Machine-learning estimates, not calculations

surrogate r2SCAN+rVV10 run on fcc Pt (110) deposited on cubic ScNiBi (110) (remark: this method failed a lab check: work of separation) finished: work of interfacial separation = 3.53 J/m2
surrogate r2SCAN+rVV10 run on fcc Pt (110) deposited on orthorhombic LaRh (010) finished: work of interfacial separation = 4.13 J/m2
surrogate r2SCAN+rVV10 run on tetragonal TaMoN (001) deposited on cubic ZnFe2O4 (100) (remark: this method failed a lab check: work of separation) finished: work of interfacial separation = 2.58 J/m2
surrogate r2SCAN+rVV10 run on monoclinic SrNb2O6 (101) deposited on tetragonal CuInSe2 (101) finished: work of interfacial separation = 0.71 J/m2
surrogate r2SCAN+rVV10 run on In (101)/PdCoO2 (01−12) interface (remark: this method has passed no lab check, and failed one on pairs that react) finished: work of separation (WoS) = 1.53 J/m2
surrogate r2SCAN+rVV10 run on bcc Mo (110) deposited on C15 YNi2 (110) finished: work of interfacial separation = 4.29 J/m2
surrogate r2SCAN+rVV10 run on hexagonal WC (10-11) deposited on rhombohedral NaInSe2 (11-20) (remark: this method failed a lab check: work of separation) finished: work of interfacial separation = 1.89 J/m2
surrogate r2SCAN+rVV10 run on monoclinic HfTe3 (001) deposited on tetragonal Zr5Te4 (110) finished: work of interfacial separation = 0.83 J/m2
surrogate r2SCAN+rVV10 run on tetragonal ZnF2 (100) deposited on antifluorite Mg2Si (110) finished: work of interfacial separation = 1.71 J/m2
surrogate r2SCAN+rVV10 run on orthorhombic ZrPtGe (100) deposited on tetragonal PtS (110) (remark: this method failed a lab check: work of separation) finished: work of interfacial separation = 3.91 J/m2
surrogate r2SCAN+rVV10 run on Pm-3m YZn(100) on I-43d Sc4C3(100) (remark: this method failed a lab check: work of separation) finished: work of interfacial separation = 2.38 J/m2
surrogate r2SCAN+rVV10 run on Na (110)/YTaO4 (010) interface (remark: this method failed a lab check: a work of adhesion's change between two substrates) finished: work of separation (WoS) = 0.66 J/m2
surrogate r2SCAN+rVV10 run on cubic ZnSe (110) deposited on cubic K2PtCl6 (110) finished: work of interfacial separation = 0.18 J/m2
surrogate r2SCAN+rVV10 run on trigonal Ac2O3 (0001) deposited on rock-salt MgO (100) finished: work of interfacial separation = 0.52 J/m2
surrogate r2SCAN+rVV10 run on hexagonal Pt2Ge (11-21) deposited on B2 TbMg (100) finished: work of interfacial separation = 3.71 J/m2
surrogate r2SCAN+rVV10 run on Im-3m Li(111) on F-43m BeS(110) (remark: this method failed a lab check: work of separation) finished: work of interfacial separation = 0.58 J/m2
surrogate r2SCAN+rVV10 run on cubic HfRu (100) deposited on cubic VN (100) finished: work of interfacial separation = 3.68 J/m2
surrogate r2SCAN+rVV10 run on hexagonal Ti5Si3 (10-10) deposited on hexagonal NiAs (10-10) finished: work of interfacial separation = 3.57 J/m2
surrogate r2SCAN+rVV10 run on RuAl (110)/NbB (010) interface (remark: this method has passed no lab check, and failed one on pairs that react) finished: work of separation (WoS) = 4.52 J/m2
surrogate r2SCAN+rVV10 run on 1T-PdTe2 (0001) deposited on cubic Rb2PtCl6 (111) (remark: this method failed a lab check: work of separation) finished: work of interfacial separation = 0.29 J/m2
surrogate r2SCAN+rVV10 run on orthorhombic Ag2BaSnSe4 (001) deposited on rock-salt KF (100) finished: work of interfacial separation = 0.23 J/m2
surrogate r2SCAN+rVV10 run on pyrite-type PdSb2 (100) deposited on trigonal La2O3 (0001) (remark: this method failed a lab check: work of separation) finished: work of interfacial separation = 0.47 J/m2
surrogate r2SCAN+rVV10 run on cubic GaP (111)B deposited on rhombohedral MgAl2Se4 (0001) finished: work of interfacial separation = 0.31 J/m2
surrogate r2SCAN+rVV10 run on tetragonal TeO2 (110) deposited on monoclinic Zn3Mo2O9 (001) finished: work of interfacial separation = 0.95 J/m2
surrogate r2SCAN+rVV10 run on Pm-3m RuAl(110) on P21/c Bi2O3(010) (remark: this method failed a lab check: work of separation) finished: work of interfacial separation = 0.97 J/m2
surrogate r2SCAN+rVV10 run on Pm-3n W(110) on Fddd InOF(101) (remark: this method failed a lab check: work of separation) finished: work of interfacial separation = 2.59 J/m2
surrogate r2SCAN+rVV10 run on orthorhombic PtGe2 (110) deposited on fcc Rh (100) finished: work of interfacial separation = 3.85 J/m2
surrogate r2SCAN+rVV10 run on monoclinic Pd7Se2 (001) deposited on rhombohedral La2GeI2 (0001) (remark: this method failed a lab check: work of separation) finished: work of interfacial separation = 0.48 J/m2
surrogate r2SCAN+rVV10 run on cubic SrPd2 (111) deposited on cubic Pd3Sn (111) finished: work of interfacial separation = 2.26 J/m2
surrogate r2SCAN+rVV10 run on P4/mbm Nb3Si2(111) on I4/mmm TiAl3(101) finished: work of interfacial separation = 3.81 J/m2
surrogate r2SCAN+rVV10 run on bcc Cr (100) deposited on rutile CoF2 (110) (remark: this method failed a lab check: work of separation) finished: work of interfacial separation = 1.29 J/m2
surrogate r2SCAN+rVV10 run on hexagonal V2AlC (0001) deposited on hexagonal MgB2 (10-11) finished: work of interfacial separation = 4.06 J/m2